Learned estimates of DFT results for possibly hypothetical materials (not calculations):

a Fe(110) coating on Ta-terminated Ta₂B(001) was studied in ML-r²SCAN+rVV10 (remark: this method failed a lab check), where its work of separation equals 4.98 J/m².

a Sb(0001) coating on corundum-type Al₂O₃(112̄0) was studied in ML-r²SCAN+rVV10 (remark: this method failed a lab check), where its work of separation equals 0.35 J/m².

Within ML-r²SCAN+rVV10, CuPd(110) on NbC(110) (rock salt structure) (remark: this method failed a lab check) is found to have a work of separation of 3.75 J/m².

Sn(100) on LaScO3(010) (orthorhombic perovskite structure) was studied in ML-r²SCAN+rVV10 (remark: this method failed a lab check), where its work of separation equals 0.99 J/m².

Within ML-r²SCAN+rVV10, an Au(111) coating on Si-terminated Ti₃SiC₂(0001) (remark: this method failed a lab check) is found to have a work of separation of 2.61 J/m².

Within ML-r²SCAN+rVV10, V(110) on Sr-ended SrZrO3(010) (orthorhombic perovskite structure) (remark: this method failed a lab check) is found to have a work of separation of 1.46 J/m².

Within ML-r²SCAN+rVV10, an Ag(111) coating on KMgF₃(110) (remark: this method failed a lab check) is found to have a work of separation of 0.44 J/m².

Within ML-r²SCAN+rVV10, a Fe(110) coating on C54-type TiSi₂(001) (remark: this method failed a lab check) is found to have a work of separation of 4.17 J/m².

a TiN(001) coating on SrO(110) was studied in ML-r²SCAN+rVV10 (remark: this method failed a lab check), where its work of separation equals 1.22 J/m².

Within ML-r²SCAN+rVV10, a Cd(0001) coating on polar orthorhombic hafnia-type ZrO₂(100) (remark: this method failed a lab check) is found to have a work of separation of 0.49 J/m².

Within ML-r²SCAN+rVV10, a K(110) coating on KCl(001) (remark: this method failed a lab check) is found to have a work of separation of 0.19 J/m².

a Li(110) coating on YF₃(010) was studied in ML-r²SCAN+rVV10 (remark: this method failed a lab check), where its work of separation equals 0.47 J/m².

a Pt₃Sn(111) coating on MgF₂(110) was studied in ML-r²SCAN+rVV10 (remark: this method failed a lab check), where its work of separation equals 0.51 J/m².

a Co(0001) coating on β-gallia-type Ga₂O₃(010) was studied in ML-r²SCAN+rVV10 (remark: this method failed a lab check), where its work of separation equals 2.17 J/m².

Within ML-r²SCAN+rVV10, an Ag(001) coating on rutile-type GeO₂(110) (remark: this method failed a lab check) is found to have a work of separation of 1.14 J/m².

Nb(110) on Pt-ended PtCoO2(0001) (delafossite structure) was studied in ML-r²SCAN+rVV10 (remark: this method failed a lab check), where its work of separation equals 6.45 J/m².